# Values estimated by a neural network for materials that may not exist

lead selenide (110) on top of strontium hafnate (001) by ML-r2SCAN+rVV10 (remark: this method failed a lab check) => interfacial work of separation 0.9 J m⁻²
CdS4Se4 (P2) by ML-r2SCAN+rVV10 => G 9 GPa
Li4Zn3S5 (I-4m2) by ML-r²SCAN => predicted band gap Eg 3.1 eV
CrIr on amorphous ZrO2 by ML-r²SCAN (remark: a learned potential made the glass) => ideal work of separation with unrelaxed surfaces 2.9 J m⁻²
Al(001) on CaSnO3(001) (orthorhombic perovskite structure) by ML-r2SCAN+rVV10 (remark: this method failed a lab check) => interfacial work of separation 2.4 J m⁻²
C13H18BrClO3 (P-1) by ML-r2SCAN+rVV10, quasi-harmonic to first order => average linear CTE at room temperature (r2SCAN) 25 10⁻⁶/K
TlSi2 (Cmcm), Si–Tl antisite pair, charge: 0 by ML-r²SCAN => formation energy of a close antisite pair 1.9 eV
Al2Mo3N6 (P63/mcm) by ML-r²SCAN => G 212 GPa
Ba4V2Ga4O15 (Cm), neutral O vacancy defect, oxygen chemical potential at its upper limit by ML-r²SCAN => energy of formation 3.2 eV
Nb2NiGe16 (R-3m) by ML-r²SCAN => free-carrier plasma frequency 2.4 eV
manganese aluminum (101) on top of titanium monosilicide (210) by ML-r2SCAN+rVV10 (remark: this method failed a lab check) => interfacial work of separation 2.9 J m⁻²
yttrium platinum antimonide (100) on top of TiAlN2(001) [rock salt (100)] by ML-r2SCAN+rVV10 (remark: this method failed a lab check) => interfacial work of separation 1.8 J m⁻²
Ba3Ti6Al4Ga4Pd2 (Cmmm) by ML-r²SCAN => free-carrier plasma frequency 1.8 eV
Mg(0001) on VN(110) (rock salt structure) by ML-r2SCAN+rVV10 (remark: this method failed a lab check) => interfacial work of separation 2.5 J m⁻²
NiPd5Zn6 (Cmmm) by ML-r²SCAN => G 56 GPa
ScTl11Bi2Te10 (Pnnm) by ML-HSE => predicted band gap Eg 0.7 eV
non-crystalline (TeO2)0.726(Bi2O3)0.172(Ga2O3)0.102 by ML-r2SCAN+rVV10 (remark: a learned potential made the glass) => Young's modulus 45 GPa
Si0.25Ge0.75/Si0.3125Ge0.6875 on Si0.5Ge0.5(110) by ML-HSE06+SOC (remark: this method failed a lab check) => barrier height for holes going from the first layer to the second layer 0.1 eV
NbF3 (niobium trifluoride) (R-3m), (01-12) facet by ML-r²SCAN => E_vac − E_VBM 5.0 eV
non-crystalline Y2O3–B2O3–Al2O3 (50 mol% Y2O3, 42 mol% B2O3, 8 mol% Al2O3) by ML-r2SCAN+rVV10 (remark: a learned potential made the glass) => material density 4.1 g/cm3
Ba3Sc4O9 (R-3m), Tl replacing Ba by ML-DD-RSH-CAM (remark: further charges may be stable) => transition level ε(0/-) measured from the VBM 2.8 eV
SbPO4 (P21/m), F on O's site by ML-HSE (remark: further charges may be stable) => transition level ε(+/0) measured from the VBM 3.6 eV
La6PtMg2 (P-62m) by ML-r2SCAN+rVV10 => free-carrier plasma frequency 2.2 eV
Sr9Cu2Zn4N14 (C2/m), Tm replacing Zn by ML-r2SCAN with HSE06 band edges (remark: further charges may be stable; 4f levels left out) => transition level ε(+/0) measured from the VBM 1.2 eV
Tm3Mg2Al2Si6Os6 (I4mm), Os–Si antisite pair, charge: 0 by ML-r²SCAN => formation energy of a close antisite pair 2.4 eV
Hf2Mn3Ni4(1 3 0) surface (C2/m) by ML-r²SCAN => work function φ 4.0 eV
crystalline V on amorphous HfSiO4 by ML-r²SCAN (remark: a learned potential made the glass) => ideal work of separation with unrelaxed surfaces 2.8 J m⁻²
non-crystalline Zr0.46La0.21Si0.17Ba0.16O1.16N0.39 by ML-r2SCAN+rVV10 (remark: a learned potential made the glass) => material density 5.3 g/cm3
amorphous Al85Cr15 oxynitride with 11% N by ML-r2SCAN+rVV10 (remark: a learned potential made the glass) => Young's modulus 161 GPa
aluminum antimonide (110)/barium tungstate (001) heterostructure by ML-r2SCAN+rVV10 with HSE06 band edges => barrier height for holes going from the film to the substrate 4.4 eV
SrMg2Bi2 (P-3m1), interstitial Sr by ML-r2SCAN+rVV10 with HSE06 band edges (remark: further charges may be stable) => transition level ε(+/0) measured from the VBM 1.1 eV
Ti3CuN (Cmcm) by ML-r²SCAN => G 95 GPa